Machine-learning estimates, not calculations

monoclinic ZrO2, Cu_Zr substitution next to an extra, interstitial O atom
functional: ML-estimated HSE06
remark: shallow levels aren't counted
-2/-4 ionization level above the VBM: 2.89 eV

bixbyite Sc2O3, In_Sc-Zn_Sc pair
functional: ML-HSE06
remark: shallow levels aren't counted
-1/-3 level, VBM-referenced: 5.55 eV

disilicon dinitride oxide [Cmc2₁], Y incorporated on the Si sublattice adjacent to the vanadium interstitial
functional: ML-estimated HSE06
remark: shallow levels aren't counted
(1+/2+) defect level above the top of the valence band: 1.37 eV

anatase TiO2 [I41/amd], nearest-neighbor pair of a Fe interstitial and a Sr atom occupying a Ti site
functional: estimated HSE06
remark: shallow levels aren't counted
transition level above valence band (+1/0): 1.84 eV

HfZrO4 [Pc], nearest-neighbor pair of a hydrogen interstitial and gallium on the oxygen site, an ordered alloy
functional: estimated HSE06
remark: shallow levels aren't counted
(-1/-2) level measured from the valence band maximum: 4.08 eV

o-HfO2 [Pca21], one In atom in place of a host Hf atom with a single Ta atom replacing Hf as its nearest neighbour
functional: ML-estimated HSE06
remark: shallow levels aren't counted
transition level above valence band (-2/-3): 5.4 eV

α-quartz SiO2 [P3221], 1NN complex of Ca at a site normally held by Si with one Na atom in an interstitial position
functional: ML-estimated HSE06
remark: shallow levels aren't counted
0/-1 level relative to the VBM: 2.22 eV

3C-SiC, S_Si substitutional defect in the first coordination shell of one I atom in place of a host C atom
functional: ML-estimated HSE06
remark: shallow levels aren't counted
transition level above valence band (+2/+1): 1.53 eV

θ-Al2O3, extra K atom between lattice sites paired with substitutional Hf on the Al site at nearest-neighbour distance
functional: ML-HSE06
remark: shallow levels aren't counted
ε(0/-1) referenced to the valence band edge: 6.56 eV

bulk 2H-MoS2, Mo_S-Sb_Mo pair
functional: ML-HSE06
remark: shallow levels aren't counted
thermodynamic charge transition level (0/-1) from the valence band: 1.15 eV

wurtzite GaN, interstitial Be beside Si on the Ga site
functional: ML-estimated HSE06
remark: shallow levels aren't counted
transition level above valence band (+3/+1): 2.81 eV

bixbyite Y2O3, single F atom replacing O and the Mn-on-Y substitution side by side
functional: ML-predicted HSE06
remark: shallow levels aren't counted
transition level for +1/0 relative to the VBM: 2.19 eV